Estimates, from a fitted model

For each compound: ML-estimated fundamental band gap [electronvolts]; ML-estimated characteristic Debye temperature [K]; ML-estimated formation enthalpy [eV/at.]; ML-estimated static relative permittivity; ML-estimated volume per atom [Å^3]
Ag3Co3P4O16 (C2/c) 2.4, 404, -1.82, 8.9, 11.3
Sn0.8Si0.2Se2 1.5, 164, -0.44, 12.5, 28
NaNdZnS3 3.0, 272, -1.68, 13.4, 23
ISbSe2 1.4, 142, -0.19, 29.9, 31
TaO3 (Ama2) 3.8, 409, -2.91, 38.5, 12.4
HO2 3.2, 285, -0.11, 4.31, 10.2
KErRu2S6 0.69, 257, -1.09, 12.8, 21
KNd2Ag3Te5 (Cmcm) 1.3, 171, -1.02, 16.3, 30